Estimated by a model fitted to DFT

| Crystal | Symmetry | Case | Method | Remark | Result |
|---|---|---|---|---|---|
| fluorite-type cobalt disilicide | Fm-3m, #225 | V_Co-mediated Te_Co diffusion | ML-estimated DFT (r2SCAN) | - | migration barrier 3.15 eV |
| InGaZnO4 (IGZO) | P2/m, #10 | defect pair of Nb replacing In and interstitial O (Nb_In–O_i), an ordered alloy | surrogate hybrid DFT (HSE06) | - | binding energy (positive if they attract) (between neutral defects) 2.49 eV |
| h-BN | P63/mmc | interstitial Cl next to interstitial Co | surrogate hybrid DFT (HSE06) | shallow levels aren't counted | transition level above valence band (0/-1) 5.48 eV |
| ordered zinc-blende In0.5Ga0.5As | P-4m2, #115 | Si diffusing interstitially, q = 0 | ML-predicted DFT (r2SCAN) | - | migration barrier 0.63 eV |
| tetragonal rutile tin dioxide | - | defect pair of Ca replacing Sn and Sr replacing Sn (CaSn–SrSn) | ML-hybrid DFT (HSE06) | - | binding energy (positive if they attract) (Fermi level at the valence band's top) 1.28 eV |
| α-quartz silica | P3221, #154 | defect pair of Zr replacing Si and an interstitial Be atom (Zr_Si–Be_i) | ML-estimated hybrid DFT (HSE06) | shallow levels aren't counted | transition level above valence band (+1/0) 4.85 eV |
| rock-salt titanium carbide | Fm-3m, #225 | V_Ti-mediated Ag_Ti diffusion | ML-predicted DFT (r2SCAN) | - | migration barrier 4.8 eV |
| zinc-blende aluminum arsenide | F-43m, #216 | defect pair of Cl replacing As and Ti replacing Al (ClAs–TiAl) | estimated hybrid DFT (HSE06) | - | binding energy (positive if they attract) (between neutral defects) 0.85 eV |
| cubic boron arsenide | - | defect pair of Hf replacing B and a B monovacancy (HfB–VB) | ML-predicted hybrid DFT (HSE06) | - | binding energy (positive if they attract) (Fermi level at the conduction band's bottom) 2.03 eV |
| bixbyite indium oxide | - | defect pair of Cd replacing In and Hf replacing In (CdIn–HfIn) | ML-hybrid DFT (HSE06) | - | binding energy (positive if they attract) (between neutral defects) 2.4 eV |
| B1 magnesium oxide | - | defect pair of Cl replacing O and Sb replacing Mg (ClO–SbMg) | ML-predicted hybrid DFT (HSE06) | shallow levels aren't counted | transition level above valence band (+2/0) 4.87 eV |
| rutile GeO2 | P42/mnm | Ba on Ge's site next to interstitial Li | surrogate hybrid DFT (HSE06) | shallow levels aren't counted | transition level below conduction band (+2/+1) 3.48 eV |
| monoclinic zirconia | - | defect pair of C replacing O and Ni replacing Zr (CO–NiZr) | ML-hybrid DFT (HSE06) | - | binding energy (positive if they attract) (Fermi level at the host's own trapped hole's level) 0.52 eV |
| cubic gallium arsenide | - | defect pair of Cl replacing As and S replacing As (ClAs–SAs) | ML-hybrid DFT (HSE06) | shallow levels aren't counted | transition level above valence band (+3/+1) 0.61 eV |
| corundum (alumina) | - | defect pair of Sn replacing Al and an interstitial Be atom (Sn_Al–Be_i) | estimated hybrid DFT (HSE06) | shallow levels aren't counted | transition level above valence band (+1/-1) 6.47 eV |
| rutile titanium dioxide | P42/mnm, #136 | defect pair of Na replacing Ti and W replacing Ti (NaTi–WTi) | ML-predicted hybrid DFT (HSE06) | - | binding energy (positive if they attract) (between neutral defects) 4.98 eV |